These calculated values have been blurred a little, so none is exact.

Approximate HSE06 puts the acceptor level (0/1-) below Ec for a F–vacancy defect pair (F_O–Va_Zr) in ordered Hf0.5Zr0.5O2 (Pc, ordered alloy phase) (remark: the host may rearrange around F_O–v_Zr(0); F_O–v_Zr can rearrange into a lower defect) at 4.61 eV.
The approximate HSE06 prediction for the transition level (4+/2+) below Ec of a Si–vacancy defect pair (Si_Al–Va_N) in AlN (remark: Si_Al–v_N(+4) may not be converged) is 5.14 eV.
Approximate HSE06 | S on C's site next to Sn on C's site in C (Fd-3m) (remark: S_C–Sn_C(0) has rearranged away from the named sites; the host may rearrange around S_C–Sn_C(0); S_C–Sn_C(0) may not be converged) | donor level (1+/0) below Ec | 2.4 eV
The entry for Zn on Ga's site next to a vacancy of Sb in zinc-blende GaSb (F-43m) records the approximate HSE06 transition level (2+/0) below Ec as 0.59 eV.
In this work, the transition level (3-/4-) below Ec for a vacancy–O defect pair (Va_Si–O_i) in β-Si3N4 (P6_3/m) (remark: v_Si–O_i(-4) may not be converged; v_Si–O_i can rearrange into a lower defect) at the approximate HSE06 level is 2.90 eV.
Using approximate HSE06, we find that the transition level (0/4-) below Ec for a Si–vacancy defect pair (Si_Zr–Va_Zr) in monoclinic ZrO2 (P2_1/c) (remark: the host may rearrange around Si_Zr–v_Zr(0); Si_Zr–v_Zr(-4) may not be converged) is about 3.6 eV.
The predicted acceptor level (0/1-) below Ec for a Ga–Zn defect pair (Ga_Al–Zn_Al) in AlN, using approximate HSE06, is 4.64 eV.
The approximate HSE06 prediction for the triple acceptor level (2-/3-) below Ec of a N–vacancy defect pair (N_O–Va_O) in sinoite (Si2N2O) (remark: at or just beyond a band edge in HSE06) is 0.2 eV.
Going by approximate HSE06, the transition level (2-/4-) below Ec for a Sr–Ta defect pair (Sr_Hf–Ta_Hf) in ferroelectric orthorhombic HfO2 (remark: some electrons of Sr_Hf–Ta_Hf(-4) may be the host's own) should be about 1.2 eV.
